Estimated by a model fitted to DFT

crystal, space group, system, theory, binding energy (positive if they attract) (Fermi level at the host's own trapped hole's level) [eV]
monoclinic HfO2, P21/c, B on Hf's site next to interstitial Na, ML-estimated HSE06, 0.76